# Neural-network predictions for possibly hypothetical materials

Q: What does ML-DFT (r2SCAN) give for amorphous La50Ti26Se24 oxide (remark: a learned potential made the glass)?
A: The predicted bandgap energy with band tails included is 3.3 eV.

Task: estimate the ML-DD-r2SCANH with spin-orbit coupling result for InHf9TaO21 (Cmc21).
Answer: predicted energy gap 3.9 eV

Task: estimate the ML-DFT (r2SCAN) result for Hf2ZrPt4Sb4 (Imm2) (temperature: 300).
Answer: directionally averaged lattice thermal conductivity κl at 300 K for a monoisotopic composition (Peierls–Boltzmann equation, r2SCAN) 9 W/mK

Q: What does ML-DFT (r2SCAN) give for La4Ag (I4/mmm)?
A: The ΔHf is -0.1 eV per atom.

Task: estimate the ML-DFT (r2SCAN) result for a (520)-oriented Re3In2C surface (P4132).
Answer: γ_surf 1.3 J/m^2

Q: What does ML-DFT (r2SCAN) give for ZrNi on ZnSe(001)?
A: The γ_int is -0.1 J/m^2.

Task: estimate the ML-r2SCAN+rVV10 result for a film of Rh(111) on NiGe(210) (remark: this method failed a lab check).
Answer: interfacial work of separation 3.4 J/m^2

Q: What does ML-r2SCAN+rVV10 give for Au(110)/ML arsenene?
A: The unrelaxed work of adhesion is 1.0 J/m^2.

Task: estimate the ML-DFT (r2SCAN) result for ScZr3C3O (Amm2).
Answer: ΔHf -1.5 eV per atom

Q: What does ML-DFT (r2SCAN) give for LaTi3Zn2Co3Si5 (Pnma)?
A: The bulk resistivity at room temperature is 108 μΩ-cm.

Q: What does ML-DFT (r2SCAN) give for a (10-11)-oriented Ca3NiTiO6 surface (R-3c)?
A: The IP is 4.4 eV.

Task: estimate the ML-DFT (r2SCAN) result for a (114) slab of Cs2MoCl6 (caesium hexachloromolybdate(IV)) (I4/mmm).
Answer: IP 5.9 eV

Q: What does ML-hybrid DFT (HSE06) give for K2ZnBr4 (dipotassium tetrabromozincate) (P21/c)?
A: The predicted energy gap is 5.1 eV.

Task: estimate the ML-DFT (r2SCAN) result for Li2CdGeTe4 (Pc) (temperature: 300).
Answer: directionally averaged lattice thermal conductivity κl at 300 K for a monoisotopic composition (Peierls–Boltzmann equation, r2SCAN) 2.0 W/mK

Q: What does ML-DFT (r2SCAN) give for CoSi3 (P2/m) (remark: without LO-TO splitting)?
A: The top zone-centre optical mode is 461 cm-1.

Q: What does ML-r2SCAN+rVV10 with HSE06 band edges give for Os(0001)/ML HfSe2 (remark: this method failed a lab check)?
A: The electron injection barrier is 0.3 eV.

Q: What does ML-r2SCAN+rVV10 give for KEuCl3 (Pm-3m)?
A: The compression modulus is 26 GPa.

Task: estimate the ML-DFT (r2SCAN) result for Sc6Zn5Si (Cmmm).
Answer: plasma energy 3.0 eV

Task: estimate the ML-DFT (r2SCAN) result for TiAc2SeO7 (P21/c).
Answer: compression modulus 83 GPa

Task: estimate the ML-DFT (r2SCAN) result for BaSiN2 (P212121).
Answer: ΔHf -1.3 eV per atom

Q: What does ML-HSE06 + spin-orbit coupling give for the In0.1875Al0.625Ga0.1875As0.25Sb0.75/In0.6875Al0.125Ga0.1875As interface grown on InAs(001) (remark: this method failed a lab check)?
A: The valence-band edge of In0.1875Al0.625Ga0.1875As0.25Sb0.75 above that of In0.6875Al0.125Ga0.1875As is 0.2 eV.

Task: estimate the ML-r2SCAN+rVV10 result for Ca5Se4Te (Immm).
Answer: ΔHf -2.2 eV per atom

Q: What does ML-DFT (r2SCAN) give for La3SiPd4Se5 (Pmm2)?
A: The predicted energy gap is 0.0 eV.

Task: estimate the ML-DFT (r2SCAN) result for Rb2PbF4 (Pbam).
Answer: valence-band hole effective mass 4 m0

Task: estimate the ML-DFT (r2SCAN) result for the Mg3Ir–a-ZrO2 interface (remark: a learned potential made the glass).
Answer: unrelaxed W_sep 2.1 J/m^2

Q: What does ML-hybrid DFT (HSE06) give for Li3MgBeIn3Te8 (Cc)?
A: The predicted energy gap is 2.3 eV.

Task: estimate the ML-DFT (r2SCAN) result for La16Te2I7O9 (P-1).
Answer: ΔHf -2.4 eV per atom

Task: estimate the ML-r2SCAN+D3 result for melt-quenched amorphous GaSbSe (atomic ratio Ga:Sb:Se = 32:5:63) (remark: a learned potential made the glass).
Answer: form. energy -0.5 eV per atom

Task: estimate the ML-DFT (r2SCAN) result for a (011)-oriented MoPt2C2 surface (Cmcm).
Answer: work function Φ 5.2 eV

Task: estimate the ML-r2SCAN and r2SCAN+rVV10 result for K4NaLiAl2Sb2As2 (P1).
Answer: total (electronic + ionic) dielectric constant 11

Task: estimate the ML-r2SCAN+rVV10 result for the (011) surface of Ag3GaTe4 (Pmn21).
Answer: γ_surf 0.3 J/m^2

Q: What does ML-DFT (r2SCAN) give for a (001)-oriented BaLu3Sc2Mg2Ge4H3 surface (P4/nmm)?
A: The work function Φ is 1.7 eV.